Machine-learning estimates, not calculations

P63mc AlN(0001)A on P21/m V2O5(001) | ML-predicted r2SCAN+rVV10 | work of separation per unit area 1.3 J/m²
Pm-3m ZrRh$_{3}$(100) covered by Fm-3m ErAs(100) | ML-predicted r2SCAN+rVV10 | work of separation per unit area 3.69 J/m²
I4/mmm TiAl3(112) on P-421c Pd4S(110) | ML-predicted r2SCAN+rVV10 | work of separation per unit area 3.97 J/m²
Fm-3m RbCl(100) covered by C222$_{1}$ Y$_{3}$TaO$_{7}$(010) | ML-predicted r2SCAN+rVV10 | work of separation per unit area 0.59 J/m²
P6$_{3}$/mmc CuS(0001) covered by P-6m2 ZrTe(10-11) | ML-predicted r2SCAN+rVV10 | work of separation per unit area 2.49 J/m²
I4/mmm Gd$_{2}$BiO$_{2}$(001) covered by Pm-3m LaCd(111) | ML-predicted r2SCAN+rVV10 | work of separation per unit area 2.41 J/m²
P-31c Ti$_{3}$O(0001) covered by Pbcn FeAl$_{3}$Si$_{2}$(001) | ML-predicted r2SCAN+rVV10 | work of separation per unit area 3.9 J/m²
Pa-3 MgSe$_{2}$(100) covered by P6$_{3}$/mmc LiO(10-12) | ML-predicted r2SCAN+rVV10 | work of separation per unit area 1.19 J/m²
I4/mmm Sr$_{4}$P$_{2}$O(001) covered by Fm-3m TbN(100) | ML-predicted r2SCAN+rVV10 | work of separation per unit area 0.78 J/m²
R-3m SrCN$_{2}$(01-12) covered by P2$_{1}$/m Bi$_{2}$In$_{4}$S$_{9}$(001) | ML-predicted r2SCAN+rVV10 | work of separation per unit area 0.82 J/m²
P-3m1 Ta$_{2}$C(0001) covered by R-3m PtCoO$_{2}$(0001) | ML-predicted r2SCAN+rVV10 | work of separation per unit area 7.47 J/m²
P6/mmm LaGa$_{2}$(0001) covered by P6/mmm YSi$_{2}$(10-11) | ML-predicted r2SCAN+rVV10 | work of separation per unit area 2.06 J/m²